Compound  Symmetry  System  Theory  Remark  Result
orthorhombic Ba4Cd3S10Tb2  Cmc2_1  (110) slab, from the bulk band edges  ML-HSE  4f levels left out  ionization energy 5.8 eV
monoclinic Ga2MgTe4  Pc  (010) slab  ML-r2SCAN+rVV10  -  surface energy 0.4 J/m2
tetragonal CaO3Sn  I4/mcm  -  ML-r2SCAN+U  -  bulk modulus 163 GPa
amorphous Si37Sc36Al27 oxynitride with 21% N  -  -  an ML model of a learned potential  -  density 3.1 g/cm³
rhombohedral B6Ba6LiNbO18  R-3  -  ML-r2SCAN+rVV10  -  shear modulus 33 GPa
tetragonal ordered Mg0.5Zn0.5S  I-42d  (102) slab, from the bulk band edges  ML-HSE  -  ionization energy 7.0 eV
tetragonal Fe12Ge12La3TaW2Zn3  P-4m2  -  ML-r²SCAN  -  shear modulus 61 GPa
L21 GeRu2Ti  -  -  ML-r²SCAN  -  mean linear thermal expansion at 300 K 7 ppm/K
orthorhombic AuCaGaO4  P2_12_12_1  Ga–Ca antisite pair, charge: 0  ML-r²SCAN  -  energy to exchange two nearby atoms 3.0 eV
rhombohedral Na4SbTe8Y3  R-3m  (11-20) slab, from the bulk band edges  ML-r2SCAN+rVV10  -  ionization energy 4.9 eV
amorphous silicon hafnium aluminum oxide (Hf/(Si+Hf+Al) = 0.3, Al/(Si+Hf+Al) = 0.22)  -  -  ML-r²SCAN  a learned potential made the glass  static dielectric constant 8
triclinic Hg9LaO20  P1  -  ML-r²SCAN  -  mean electron mass 7 m_e
SnTe(100) [Fm-3m] grown on Rh2O3(010) [Pbcn]  -  -  ML-r2SCAN+rVV10  this method failed a lab check  work of separation 1.9 J/m²
ScNi2Ga/GaN(10-10) metal-semiconductor junction  -  -  ML-r²SCAN  -  interface energy 0.3 J/m²
Ca2NiSiN2  Pmmm  -  ML-r²SCAN  -  shear modulus 62 GPa
triclinic As4H20N8O12  P-1  -  ML-HSE  -  estimated band gap 5.7 eV
triclinic Rb3S3Sb  P1  -  ML-r2SCAN+rVV10  -  estimated band gap 2.6 eV
trigonal Ni14OTa3  P-3m1  -  ML-r²SCAN  -  bulk modulus 232 GPa
amorphous Zr-Hf-Si-O (cation ratio Zr:Hf:Si = 51:33:16)  -  -  ML-r²SCAN  a learned potential made the glass  static dielectric constant 18
monoclinic Ag3AlZn6  C2  -  ML-GGA-PBEsol  -  phonon-limited resistivity at 300 K 10 μΩ cm
triclinic C9H13N5O6  P-1  -  ML-r2SCAN+rVV10  -  hole mass 11 m_e
amorphous La50Al40Sr10 oxide  -  -  ML-r2SCAN+rVV10  a learned potential made the glass  formation energy -3.5 eV/atom
tetragonal Ag2Ba2InSr2  I-42m  -  ML-r²SCAN  -  plasma frequency 2.2 eV
amorphous Ge18Te55Se27  -  -  ML-r2SCAN+rVV10  a learned potential made the glass  density 5.1 g/cm³